Machine-learning estimates for possibly hypothetical materials (not calculations).

Q: What does ML-r2SCAN+rVV10 give for Ca5 O21 Y8 Zn4 (I4/m)?
A: The estimated energy gap is 3.59 eV.

Q: What does ML-DFT (r2SCAN) give for Cu5TeS3 (R3m)?
A: The estimated energy gap is 0.00 eV.

Q: What does ML-DFT (r2SCAN) give for Pd1 Ru2 Ta1 (P4/mmm)?
A: The estimated energy gap is 0.00 eV.

Task: estimate the ML-DFT (r2SCAN) result for La1 N5 Zr3 (P2/m).
Answer: estimated energy gap 0.54 eV

Task: estimate the ML-r2SCAN+rVV10 result for Cl4 Dy1 Tl1 (C2/c) (remark: 4f levels left out).
Answer: estimated energy gap 4.34 eV

Task: estimate the ML-DFT (r2SCAN) result for Ge2P2Se6 (Pc).
Answer: estimated energy gap 1.84 eV

Q: What does ML-DFT (r2SCAN) give for Hf2 Pd1 Pt1 (Pmn21)?
A: The estimated energy gap is 0.00 eV.

Task: estimate the ML-DFT (r2SCAN) result for La2 Pb1 S5 Zn1 (I4/mcm).
Answer: estimated energy gap 1.87 eV